In place of calculations or measurements, all entries below give a machine-learned model's estimate of what the named method would yield. Some random noise has been added.

In the estimated r2SCAN description of an interface between Hf3Si2 (U3Si2 type) and Si(111) containing Co at an interstitial site (remark: an idealized interface), the segregation energy (energy change on moving the dopant from inside the semiconductor to its most stable interface site) is -2.84 eV.
Our estimated HSE06 estimate of the neutral-interstitial binding energy for the dopant-decorated vacancy Sb3V in Si after capturing S at an interstitial site is 1.95 eV.
The estimated HSE06 prediction for the binding energy (neutral pair relative to its separate neutral parts, positive if bound) of an interstitial Pd atom and interstitial Hf side by side in SiGe (F-43m) is about 1.1 eV.
The estimated HSE06 value of the binding energy (energy released when two neutral defects form a neutral pair) for one S atom in an interstitial position paired with the vanadium-on-Ge substitution at nearest-neighbour distance in Ge is 1.50 eV.
System: the interface between Pb(001) and TiO2-ended cubic perovskite-type SrTiO3(001) containing 7.4e14 atoms/cm² of S (remark: not checked against measurements); functional: estimated r2SCAN; relaxed interfacial work of separation: 0.3 J/m2.
The estimated r2SCAN bulk-to-interface segregation energy for Sc at an interstitial site at the interface of Si(001) with an overlayer of Ca5Ge3 (relaxed from COD 1525750) (remark: an idealized interface) is about -0.7 eV.
Estimated HSE06 | a pair of adjacent defects in GaAs comprising the Al interstitial and an extra Mo atom between lattice sites | neutral-state binding energy | 1.09 eV
Our estimated HSE06 estimate of the trap binding energy (last interstitial only, all species neutral, positive if trapped) for the dopant-decorated vacancy Be2V in silicon after capturing Co at an interstitial site is 2.4 eV.
Question: For Fe(110) deposited over O at 12.9 atoms per nm² on WO3(001) (monoclinic tungsten trioxide structure) (remark: this method failed a lab check: a work of adhesion's change between two substrates), what is the work of separation after relaxation in estimated r2SCAN+rVV10? Answer: 0.3 J/m2.
